Formula & Functional & Remark & Ideal work of separation [J m⁻²] \\
\hline
Ru (0001) on a Ta$_{2}$Si (112) substrate & ML-r2SCAN+rVV10 & this method failed a lab check & 5.06 \\
Al (111) on a NbC (001) substrate & ML-r2SCAN+rVV10 & this method failed a lab check & 1.76 \\
Ru (0001) on a Mo$_{2}$B (101) substrate & ML-r2SCAN+rVV10 & this method failed a lab check & 5.21 \\
CuAu (101) on a LaInO$_{3}$ (001) substrate & ML-r2SCAN+rVV10 & this method failed a lab check & 1.24 \\